# A fitted model's guesses for possibly hypothetical materials (not simulated directly)

[an ML model of a learned potential] amorphous Sr0.57Si0.4Mg0.03Ox: density = 3.77 g/cm^3
[an ML model of a learned potential] amorphous Mg-Si-O-N (cation ratio Mg:Si = 51:49, N/(N+O) = 0.12): density = 2.71 g/cm^3
[an ML model of a learned potential] amorphous Ga–Ge–Si–S (19 at.% Ga, 40 at.% Ge, 7 at.% Si and 34 at.% S): density = 3.90 g/cm^3
[an ML model of a learned potential] amorphous Si90Al5Sc5 oxynitride with 38% N: density = 2.67 g/cm^3
[an ML model of a learned potential] amorphous Al0.44La0.43Si0.13Ox: density = 4.52 g/cm^3
[an ML model of a learned potential] amorphous As54La46 oxynitride with 27% N: density = 5.28 g/cm^3
[an ML model of a learned potential] amorphous SiScAlOx (Si:Sc:Al = 82:9:9): density = 2.30 g/cm^3
[an ML model of a learned potential] amorphous Si-La-Ti-O-N (cation ratio Si:La:Ti = 60:33:7, N/(N+O) = 0.36): density = 4.22 g/cm^3
[an ML model of a learned potential] amorphous Ge–Si–Sb–Te (13 at.% Ge, 14 at.% Si, 14 at.% Sb and 59 at.% Te): density = 5.07 g/cm^3
[an ML model of a learned potential] amorphous Si-Ti-La-O-N (cation ratio Si:Ti:La = 50:33:17, N/(N+O) = 0.28): density = 3.90 g/cm^3
[an ML model of a learned potential] amorphous Ga–Ge–S (31 at.% Ga, 24 at.% Ge and 45 at.% S): density = 3.73 g/cm^3
[an ML model of a learned potential] amorphous As–Se (65 at.% As and 35 at.% Se): density = 4.36 g/cm^3
[an ML model of a learned potential] amorphous Sr0.42Si0.34Al0.24Ox: density = 3.45 g/cm^3
[an ML model of a learned potential] amorphous Ga–Si–Te–Se (9 at.% Ga, 7 at.% Si, 66 at.% Te and 18 at.% Se): density = 5.11 g/cm^3
[an ML model of a learned potential] amorphous Sc-Ga-Al-O-N (cation ratio Sc:Ga:Al = 58:36:6, N/(N+O) = 0.27): density = 4.08 g/cm^3
[an ML model of a learned potential] amorphous Y0.61Al0.19Si0.16Ta0.04Ox: density = 4.58 g/cm^3
[an ML model of a learned potential] amorphous Se96La4 oxide: density = 3.80 g/cm^3
[an ML model of a learned potential] amorphous Ga78Y22 oxide: density = 4.48 g/cm^3
[an ML model of a learned potential] amorphous Si–Sb–S (6 at.% Si, 16 at.% Sb and 78 at.% S): density = 2.77 g/cm^3
[an ML model of a learned potential] amorphous Si59Al41 oxide: density = 2.40 g/cm^3
[an ML model of a learned potential] amorphous Mg55Fe25Ta12Si8 oxide: density = 4.19 g/cm^3
[an ML model of a learned potential] amorphous Ge–Sb–Te–Se (20 at.% Ge, 11 at.% Sb, 12 at.% Te and 57 at.% Se): density = 4.51 g/cm^3
[an ML model of a learned potential] amorphous SnScOx (Sn:Sc = 92:8): density = 4.58 g/cm^3
[an ML model of a learned potential] amorphous Si36Al29Ta25Y10 oxide: density = 4.09 g/cm^3